Surrogate-model predictions

Formula	Theory	Remark	Work of separation W_sep [J/m2]
R3m NiS(02-21) on Fm-3m TmN(100)	ML-r²SCAN+rVV10	this method failed a lab check: work of separation	1.42
hexagonal Mg (0001)/orthorhombic MoP2 (010) interface	ML-r²SCAN+rVV10	-	1.61
P63/mmc Pt2B(0001) on R-3m Ti5Al2C3(0001)	ML-r²SCAN+rVV10	-	5.95
γ′-Cu3Al (100)/fcc Cu (110) interface	ML-r²SCAN+rVV10	-	2.96
cubic CsPbF3 (110)/cubic SiC2N4 (110) interface	ML-r²SCAN+rVV10	-	0.37
tetragonal Ta3B2 (110)/cubic Nb3Pt (110) interface	ML-r²SCAN+rVV10	-	5.38
TiSi2 (010) (Fddd)/trigonal GeO2 (10-11) interface	ML-r²SCAN+rVV10	this method failed a lab check: work of separation	1.69
cubic Nb3Al2C (110)/hexagonal Zr5Ge3 (10-10) interface	ML-r²SCAN+rVV10	-	3.73
cubic RhSi (100)/B1 NaI (100) interface	ML-r²SCAN+rVV10	this method failed a lab check: work of separation	0.7
Pm-3m Ni3Si(100) on I4/mmm TaNi2(001)	ML-r²SCAN+rVV10	-	4.71
Imma Ca3GeO(110) on I4/mmm Bi2O2Se(112)	ML-r²SCAN+rVV10	-	1.78
monoclinic TaSe3 (001)/tetragonal Bi2O2Te (103) interface	ML-r²SCAN+rVV10	this method failed a lab check: work of separation	0.45